Rough figures, taken from calculations and perturbed at random

ZB GaAs, Ga-site vacancy next to antisite As on the Ga sublattice by approximate HSE06 hybrid DFT (remark: As_Ga–v_Ga can rearrange into a lower defect; v_Ga can rearrange into a lower defect) => binding energy Eb (positive means attraction) for EF at midgap 1.62 eV
anatase TiO2 (space group I4_1/amd), Ti-site vacancy next to a F substitutional on O by approximate HSE06 hybrid DFT (remark: the host may rearrange around F_O–v_Ti(0); the host may rearrange around v_Ti(0)) => binding energy Eb (positive means attraction) for neutral pair from neutral constituents 2.83 eV
ordered Hf0.5Zr0.5O2 (space group Pc), Y substitutional on Hf next to a W substitutional on Hf, modeled as an ordered alloy by approximate HSE06 hybrid DFT => binding energy Eb (positive means attraction) for W(Hf)^0 + Y(Hf)^- -> (W(Hf)-Y(Hf))^- -0.25 eV
diamond cubic Si, In substitutional next to a C substitutional by approximate HSE06 hybrid DFT => binding energy Eb (positive means attraction) for neutral pair from neutral constituents 0.91 eV
zircon-type HfSiO4, Hf-site vacancy next to a Ti substitutional on Hf by approximate HSE06 hybrid DFT (remark: the host may rearrange around Ti_Hf–v_Hf(+2); the host may rearrange around v_Hf(+2)) => binding energy Eb (positive means attraction) for Ti(Hf)^0 + V(Hf)^2+ -> (Ti(Hf)-V(Hf))^2+ 0.81 eV
ZB InP, S substitutional on P next to a Mg substitutional on In by approximate HSE06 hybrid DFT => binding energy Eb (positive means attraction) for Mg(In)^- + S(P)^+ -> (Mg(In)-S(P))^0 0.68 eV
monoclinic HfO2, interstitial Li atom next to a Lu substitutional on Hf by approximate HSE06 hybrid DFT (remark: some electrons of Lu_Hf–Li_i(-2) may be the host's own; some electrons of Li_i(-1) may be the host's own) => binding energy Eb (positive means attraction) for Lu(Hf)^- + Li(i)^- -> (Lu(Hf)-Li(i))^2- -0.12 eV
θ-Al2O3 (space group C2/m), Si substitutional on Al next to a Ga substitutional on Al by approximate HSE06 hybrid DFT => binding energy Eb (positive means attraction) for EF at the CBM 0.98 eV
beta-Ga2O3, Hf substitutional on Ga next to a C substitutional on O by approximate HSE06 hybrid DFT => binding energy Eb (positive means attraction) for neutral pair from neutral constituents 0.39 eV
monoclinic ZrO2, N substitutional on O next to a Ge substitutional on Zr by approximate HSE06 hybrid DFT => binding energy Eb (positive means attraction) for Ge(Zr)^2- + N(O)^- -> (Ge(Zr)-N(O))^3- -0.81 eV
bixbyite In2O3 (space group Ia-3), O-site vacancy next to a Ga substitutional on In by approximate HSE06 hybrid DFT => binding energy Eb (positive means attraction) for Ga(In)^0 + V(O)^2+ -> (Ga(In)-V(O))^2+ 0.67 eV
wurtzite GaN (space group P6_3mc), Mn substitutional on Ga next to an Al substitutional on Ga by approximate HSE06 hybrid DFT => binding energy Eb (positive means attraction) for Al(Ga)^0 + Mn(Ga)^2+ -> (Al(Ga)-Mn(Ga))^2+ -0.11 eV